| compound | symmetry | case | theory | defect formation energy [eV] |
|---|---|---|---|---|
| Li3Ho2Ag3Sb4 | P-3m1 | v_Sb⁰, Sb-rich | ML-r2SCAN+rVV10 | 2.60 |
| Sc4MgB4ON2 | P-3m1 | v_O⁰, O-rich | ML-r2SCAN+rVV10 | 6.44 |
| Fe3PtAl4 | P4/mmm | v_Al⁰, Al-rich | ML-r²SCAN | 2.03 |
| TiAs4Se8 | F-43m | v_Se⁰, Se-rich | ML-r2SCAN+rVV10 | 1.25 |
| C16H15NO2S | P-1 | v_O⁰, O-rich | ML-r²SCAN | 2.47 |
| mercury pyroantimonate | Fd-3m | v_O⁰, O-rich | ML-HSE | 1.96 |
| Sr3LuRhO6 | P2_1/c | v_Lu⁰, Lu-rich | ML-r²SCAN | 9.62 |
| Ca3Pd9GeB2 | P-3m1 | neutral Ge vacancy, Ge-rich | ML-r²SCAN | 1.95 |
| Sr3Ge6O9N4 | P3 | v_Sr⁰, Sr-rich | ML-r²SCAN | 9.70 |
| Ti3GaC | Pm-3m | v_C⁰, C-rich | ML-r²SCAN | 2.37 |
| Sr2Sc2(B2O5)(BO3)2 | P-1 | v_Sr⁰, Sr-rich | ML-r²SCAN | 10.57 |
| Ni2Ag40Au3 | P-42m | v_Au⁰, Au-rich | ML-r²SCAN | 0.90 |
| SrFeIrO6 | P312 | v_O⁰, O-rich | ML-r²SCAN | 1.85 |
| Ag2HfIrO5 | Pm | neutral O vacancy, O-rich | ML-r²SCAN | 2.78 |
| Y4Fe8Si4AsP3 | P6_3/mmc | v_P⁰, P-rich | ML-r²SCAN | 3.38 |
| SrHgAs2O7 | P-1 | v_O⁰, O-rich | ML-r²SCAN | 1.78 |